# Machine-learning estimates for real and hypothetical materials (not first-principles results)

According to ML-DFT-r2SCAN, a neutral vacancy on the oxygen sublattice in La1 O9 Ta3 in Pnma (O-rich conditions) has a defect formation energy of 5.9 eV.

According to ML-r2SCAN+rVV10, the (001) surface of Mg2Al2Te5 in C2 has an E_surf of 0.4 J/m2.

At the ML-DFT-r2SCAN level, Bi2 H4 S15 Y4 in P21/c shows a shear modulus G of 19 GPa.

According to ML-DFT-r2SCAN, C1 O4 Th3 in R-3m has an εs of 34.